Q: What does ML-r2SCAN+rVV10 with HSE06 band edges give for CaI2 (0001) [P-3m1]/AlN (11-20) [P63mc]?
A: The valence-band edge of CaI2 above that of AlN is -0.4 eV.

Q: What does ML-r2SCAN+rVV10 with HSE06 band edges give for K2Te (111) [Fm-3m]/Zn2SnO4 (101) [Imma] [spinel (111)]?
A: The valence-band edge of K2Te above that of Zn2SnO4 is 1.3 eV.